Machine-learning estimates, not calculations

Q: What does ML-estimated r2SCAN+rVV10 give for Pt₃Ge₂(100) (Pnma) on titanium disilicide (021) (Cmcm)?
A: The interfacial work of separation is 3.1 J m⁻².